Estimates, from a fitted model

Columns: ML-estimated bulk modulus [GPa]; ML-estimated coefficient of thermal expansion [10⁻⁶ K⁻¹]
erbium silver fluoride (ErAg6F17), 37.2, 20.0
iron nickel phosphide (Fe2.78Ni0.22P), 165, 12.3
Sr2V0.16As1.84Cr3O2, 78, 14.4
europium mercury telluride (EuHg2Te3), 33.0, 15.2
Cu2SiO4, 96, 9.2
Be3Fe1.8Cr0.2Si6O18, 142, 2.1
GaSb4S8, 29.1, 16.4
SnMn, 62, 18.6
Si0.97Rh0.03, 95, 4.2
Ba0.42Ni4Sb9.01Sn2.99, 78, 13.5
lithium manganese silicide (Li16.2558Mn0.1642Si4), 28.8, 28.4
strontium sodium fluoride (SrNaF3), 55, 25.4
lanthanum iridium sulfide (La2Ir2S7), 98, 10.2
NbSe, 142, 9.8
sodium strontium nickel fluoride (NaSrNi2F7), 71, 17.7
sodium potassium oxide (Na0.03K0.97O1.87), 24.0, 33.9
sodium barium fluoride (NaBaF3), 55, 27.8
HgTi(GeO3)3, 117, 1.1
CaTi2, 55, 12.9
intermetallic Lu11.6PdCd1.4, 59, 11.8
GdPd3B0.4312Si0.0088, 146, 12.1
Co3N, 207, 12.5
Al0.04Si0.96H0.019O1.984 (P42/mnm), 304, 4.9
potassium barium yttrium fluoride (K4BaY9F33), 74, 17.5